Approximate values from a learned model (not simulated directly)

ML-r2SCANh predicts that AlGa2As3 (No. 119) has an ion-clamped dielectric constant of 9.6.